crystal & functional & remark & result \\
\hline
Hg0.375Zn0.625S/In0.25Al0.75As on InAs(001) & ML-HSE06 with spin–orbit coupling & this method failed a lab check & conduction-band edge of In$_{0.25}$Al$_{0.75}$As above that of Hg$_{0.375}$Zn$_{0.625}$S 0.88 eV \\
film of trigonal Ta$_2$C(10$\bar{1}$0) on cubic FeCo(110), coincidence cell 2 & ML-r2SCAN+rVV10 & this method failed a lab check & W$_{sep}$ 4.70 J/m^2 \\